Surrogate-model predictions

Compound, Functional, Remark, Work of separation [J/m²]
VNi3 (001) [I4/mmm]/TiSe (10-10) [P6_3/mmc] junction, ML-estimated r2SCAN+rVV10, -, 3
Mo3Si (111) [Pm-3n]/CaMg2Sb2 (0001) [P-3m1] junction, ML-estimated r2SCAN+rVV10, this method failed a lab check: work of separation, 2.1
Cu3Au (110) [Pm-3m]/MgSiN2 (010) [Pna2_1] junction, ML-estimated r2SCAN+rVV10, this method failed a lab check: work of separation, 1.6
TaB2 (10-11) [P6/mmm]/AuBr (001) [P4_2/ncm] junction, ML-estimated r2SCAN+rVV10, this method failed a lab check: work of separation, 0.4
ScPt3 (111) [Pm-3m]/SiO2 (10-10) [P3_221] junction, ML-estimated r2SCAN+rVV10, this method failed a lab check: work of separation, 2.8
ZrC (100) [Fm-3m]/TiAl (101) [P4/mmm] junction, ML-estimated r2SCAN+rVV10, -, 2.6
W2B (101) [I4/mcm]/HoTl (100) [Pm-3m] junction, ML-estimated r2SCAN+rVV10, -, 3.8
V(110) on NiGe(210) (MnP structure), ML-estimated r2SCAN+rVV10, "this method has passed no lab check, and failed one on pairs that react", 3.8
MgSiN2 (100) [Pna2_1]/HfO2 (10-1) [P2_1/c] junction, ML-estimated r2SCAN+rVV10, -, 2.4
I4/m CsAgO(110) on P-3m1 SrMg2N2(10-11), ML-estimated r2SCAN+rVV10, -, 0.5
Pt (110) [Fm-3m]/SrIn2O4 (001) [Pnma] junction, ML-estimated r2SCAN+rVV10, this method failed a lab check: work of separation, 2
ScB2 (10-11) [P6/mmm]/Bi2Te3 (0001) [R-3m] junction, ML-estimated r2SCAN+rVV10, this method failed a lab check: work of separation, 0.9
VN (100) [Fm-3m]/SrO (100) [Fm-3m] junction, ML-estimated r2SCAN+rVV10, this method failed a lab check: work of separation, 0.8
I4/mmm TiAl3(001) on C2/c Li3TaO4(001), ML-estimated r2SCAN+rVV10, this method failed a lab check: work of separation, 1.2
I4/mmm SrGa4(112) on Fm-3m Co(100), ML-estimated r2SCAN+rVV10, -, 2.7
P63/mcm Ti5Si3(10-10) on Fd-3m YRh2(110), ML-estimated r2SCAN+rVV10, -, 5.1
CuAlO2 (01-12) [R-3m]/AlAs (100) [F-43m] junction, ML-estimated r2SCAN+rVV10, -, 1.1
Pnma CoB(001) on P4/nmm ZrSiSe(001), ML-estimated r2SCAN+rVV10, -, 1.3
Ca(001) on Ta2Si(112) (CuAl2 structure), ML-estimated r2SCAN+rVV10, "this method has passed no lab check, and failed one on pairs that react", 2.2
TiSi2 (001) [Fddd]/Pt3Si (11-1) [C2/m] junction, ML-estimated r2SCAN+rVV10, -, 3.9
Ti2InN (0001) [P6_3/mmc]/AlF3 (0001) [R-3c] junction, ML-estimated r2SCAN+rVV10, this method failed a lab check: work of separation, 1.9
Ce (111)/MoSi2 (110) interface, ML-estimated r2SCAN+rVV10, "this method has passed no lab check, and failed one on pairs that react", 2.9
Pm-3m Sc3InN(111) on Pm-3m YbIn(111), ML-estimated r2SCAN+rVV10, -, 2.4
HfB2 (0001) [P6/mmm]/LaMg (100) [Pm-3m] junction, ML-estimated r2SCAN+rVV10, -, 4
R-3c LaAlO3(11-20) on Fm-3m SrS(100), ML-estimated r2SCAN+rVV10, -, 0.6
I4/mmm Ca4As2O(001) on Fm-3m NaBr(100), ML-estimated r2SCAN+rVV10, -, 0.3
Nb (111) [Im-3m]/Mg2Sn (111) [Fm-3m] junction, ML-estimated r2SCAN+rVV10, this method failed a lab check: work of separation, 2.9
Pb (001)/Ta-ended tungsten carbide-type TaN (10−11) interface, ML-estimated r2SCAN+rVV10, "this method has passed no lab check, and failed one on pairs that react", 2.2
YMg (110) [Pm-3m]/RbCl (110) [Fm-3m] junction, ML-estimated r2SCAN+rVV10, this method failed a lab check: work of separation, 0.4
Co (0001)/ZnF2 (100) interface, ML-estimated r2SCAN+rVV10, "this method has passed no lab check, and failed one on pairs that react", 0.6
Pm-3m VTc(100) on Imma Zn2SnO4(100) [spinel (110)], ML-estimated r2SCAN+rVV10, this method failed a lab check: work of separation, 3.4
PtTe (0001) [R-3m]/Ru5Si3 (100) [Pbam] junction, ML-estimated r2SCAN+rVV10, -, 2.1